At the ML-r²SCAN level, the (01-12) surface of BaZr4Ti5C7O [R-3m] shows a surface energy γ of 1.52 J/m².
At the ML-r2SCAN+rVV10 level, the (001) surface of Hg7Al32CoTe24 [P1] shows a surface energy γ of 0.43 J/m².
At the ML-PBEsol level, orthorhombic Zr$_6$NiGe$_2$(100) [Pmmn] shows a surface energy γ of 1.88 J/m².
According to ML-r2SCAN+rVV10, tetragonal La$_3$Ti$_6$Al$_{12}$W$_{10}$(111) [P4/nmm] has a surface energy γ of 2.20 J/m².